Estimates for ideal, clean interfaces

ML-estimated r2SCAN+rVV10 predicts that I4/m Ti5Te4(100) on P6/mmm HfB2(11-20) has a separation work of 1.19 J/m^2.

ML-estimated r2SCAN+rVV10 gives the orthorhombic Ni$_2$Ge(001)/δ-Ni$_2$Si(001) interface a separation work of 5.06 J/m^2.

ML-estimated r2SCAN+rVV10 predicts that the orthorhombic CaTi$_2$O$_4$(010)/cubic HfN(100) interface has a separation work of 2.63 J/m^2.

ML-estimated r2SCAN+rVV10 predicts that Pnnm CuSe2(010) on R-3m AgScO2(0001) (remark: this method failed a lab check: work of separation) has a separation work of 1.03 J/m^2.

ML-estimated r2SCAN+rVV10 gives the L12 VRh$_3$(111)/cubic Si(110) interface (remark: this method failed a lab check: work of separation) a separation work of 4.15 J/m^2.

ML-estimated r2SCAN+rVV10 predicts that a Ga(010)/YTaO$_4$($\bar{1}$11) (M′-fergusonite type) stack (remark: this method failed a lab check: a work of adhesion's change between two substrates) has an ideal work of separation (W$_{sep}$) of 0.62 J/m^2.

ML-estimated r2SCAN+rVV10 gives the cubic PbS(110)/monoclinic TiS$_3$(10$\bar{1}$) interface a separation work of 0.41 J/m^2.

ML-estimated r2SCAN+rVV10 gives the rutile IrO$_2$(101)/tetragonal V$_5$Si$_3$(101) interface a separation work of 5.05 J/m^2.

ML-estimated r2SCAN+rVV10 predicts that the cubic ScAl$_3$(110)/SnSe(010) (Cmcm) interface (remark: this method failed a lab check: work of separation) has a separation work of 1.11 J/m^2.

ML-estimated r2SCAN+rVV10 gives the tetragonal WB(001)/hexagonal MoTe$_2$(0001) interface (remark: this method failed a lab check: work of separation) a separation work of 0.84 J/m^2.

ML-estimated r2SCAN+rVV10 gives the tetragonal CsAgO(101)/orthorhombic SrCO$_3$(001) interface a separation work of 0.59 J/m^2.

ML-estimated r2SCAN+rVV10 gives TiN(001) on Al-ended LiAlO2(101) (γ-LiAlO2 structure) (remark: this method failed a lab check: a work of adhesion's change between two substrates) an ideal work of separation (W$_{sep}$) of 1.24 J/m^2.

ML-estimated r2SCAN+rVV10 predicts that the tetragonal Hf$_3$Ge$_2$(100)/rhombohedral Ni$_3$C(11$\bar{2}$3) interface has a separation work of 4.41 J/m^2.

ML-estimated r2SCAN+rVV10 predicts that Pm-3m Sc3InN(110) on Pm-3m HoHg(111) has a separation work of 2.34 J/m^2.

ML-estimated r2SCAN+rVV10 predicts that Pmmn Cu3Al(001) on I4/mmm NbGa3(112) has a separation work of 2.78 J/m^2.

ML-estimated r2SCAN+rVV10 predicts that Zn(0001) on WC-ended W2C(110) (ζ-Fe2N structure) (remark: this method has passed no lab check, and failed one on pairs that react) has an ideal work of separation (W$_{sep}$) of 2.68 J/m^2.